Learned estimates of DFT results (not simulated directly):

ML-DFT-r2SCAN gives Zn$_{2}$Mg$_{3}$Au$_{2}$Ga [Cm, No. 8] an interband ε$_{2}$ at 0.75 eV of 58. ML-r2SCAN shifted to the HSE06 gap gives Ba$_{3}$SO$_{6}$ [P2$_{1}$/c, No. 14] an E$_{onset}$ (direct absorption, α = 1/μm) of 5.98 eV.